# Machine-learning estimates for real and hypothetical materials

KCdF$_3$ (Pnma, #62)
functional: ML-DFT (r2SCAN)
m$_e$* along c: 0.54 mₑ

BiY2Se4I (Pnma)
functional: ML-r²SCAN+rVV10
m$_e$* along c: 1.93 mₑ

Ba$_3$AgF$_7$ (P4$_2$, #77)
functional: ML-DFT (r2SCAN)
m$_e$* along c: 0.66 mₑ

Sc$_2$In$_2$S$_5$ (Cm, #8)
functional: ML-DFT (r2SCAN)
m$_e$* along c: 0.92 mₑ

RbLiGa$_2$H$_8$ (R-3, #148)
functional: ML-DFT (r2SCAN)
m$_e$* along c: 0.76 mₑ

TeO$_3$ (P6$_3$cm, #185)
functional: ML-DFT (r2SCAN)
m$_e$* along c: 0.35 mₑ

TiRe$_2$O$_9$ (Cmc2$_1$, #36)
functional: ML-r²SCAN+U+rVV10
m$_e$* along c: 2.10 mₑ

ZnH$_2$ (P4$_2$/mnm, #136)
functional: ML-DFT (r2SCAN)
m$_e$* along c: 0.38 mₑ

K$_2$CuF$_3$ (Pnma, #62)
functional: ML-r²SCAN+rVV10
m$_e$* along c: 0.70 mₑ

KTlTeCl$_6$ (P312, #149)
functional: ML-r²SCAN+rVV10
m$_e$* along c: 1.18 mₑ

LiBiCdO$_4$ (Imma, #74)
functional: ML-DFT (r2SCAN)
m$_e$* along c: 0.34 mₑ

Ag$_3$TaSe$_3$S (R3m, #160)
functional: ML-r²SCAN+rVV10
m$_e$* along c: 0.92 mₑ